Estimates for ideal, clean interfaces

{"formula": "CuAu₃(100) [Pm3̄m] on a neodymium oxybromide (001) [P4/nmm] substrate", "xc": "ML-estimated r²SCAN+rVV10", "remark": "this method failed a lab check: work of separation", "work of separation per unit area [J m-2]": 0.53}
{"formula": "palladium(110) [Fm3̄m] on a zinc germanium phosphide (101) [I4̄2d] substrate", "xc": "ML-estimated r²SCAN+rVV10", "remark": "this method failed a lab check: work of separation", "work of separation per unit area [J m-2]": 3.18}
{"formula": "cerium(001) coating on Sr-terminated strontium stannate (010)", "xc": "ML-estimated r²SCAN+rVV10", "remark": "this method failed a lab check: a work of adhesion's change between two substrates", "interface separation energy [J m-2]": 1.53}
{"formula": "I4/mmm Gd2BiO2(103) on Pm-3m LaZn(110)", "xc": "ML-estimated r²SCAN+rVV10", "work of separation per unit area [J m-2]": 1.67}